Estimated by a model fitted to DFT

crystal  functional  remark  work of separation [J/m²]
P63/mmc Ti(0001) on Pm-3m NdCd(111)  ML-estimated r2SCAN+rVV10  -  2.8
W(110)–MoO₂(010) interface  ML-estimated r2SCAN+rVV10  this method has passed no lab check, and failed one on pairs that react  3.3